Output of a DFT surrogate for known or invented materials (not simulated directly)

Compound	Space group	Case	Method	Remark	Result
Lu3Y7	#186	neutral yttrium monovacancy, yttrium-rich environment	ML-r2SCAN	-	formation energy 1.80 eV
amorphous Ta0.6Mg0.4O1.9	-	-	an ML model of a learned potential	-	density 6.09 g/cm³
HgBa2As2	#36	migration of the mercury vacancy, ion charge: 3, path: the easiest	ML-r2SCAN+rVV10 on a learned potential's paths	-	migration barrier 1.27 eV
β-AlIn0.5Ga0.5O3/β-Al1.5In0.5O3 heterojunction, pseudomorphic on β-AlGaO3(001)	-	-	an ML model of a dielectric-dependent hybrid with spin–orbit coupling	this method failed a lab check	hole barrier from the first layer into the second 0.30 eV
Ba2PbO4(001) (I4/mmm) on TiO2(100) (P42/mnm)	-	-	ML-r2SCAN+rVV10 with HSE06 band edges	-	valence offset (film less substrate) 2.03 eV
Cs3Sn2GeAu3Se12	#19	-	ML-r2SCAN+rVV10	-	mean lattice thermal conductivity with one isotope of each element at 300 K by the Boltzmann equation in r2SCAN 0.36 W/(m K)
VInO4-III	-	chlorine substitutional on oxygen, in the growth regime where the defect forms most readily	ML-r2SCAN with HSE06 band edges	further charges may be stable	formation energy with Fermi level in mid gap 0.89 eV
Tl2BeF4(100) (Pnma) on HfO2(010) (Pbca)	-	-	ML-r2SCAN+rVV10 with HSE06 band edges	-	valence offset (film less substrate) 0.42 eV
V2CaO6	#60	-	ML-r2SCAN+rVV10	-	shear modulus 53 GPa
amorphous Si21Se79	-	-	ML-r2SCAN+D3	a learned potential made the glass	formation energy -0.22 eV/atom
amorphous Se0.42Te0.25Ge0.17Si0.16	-	-	ML-r2SCAN+D3	a learned potential made the glass	estimated gap without tail states 1.45 eV
SnO2(100) (P42/mnm)/LaRh(010) (Cmcm) interface	-	-	ML-r2SCAN+rVV10	this method failed a lab check	work of separation 2.34 J/m²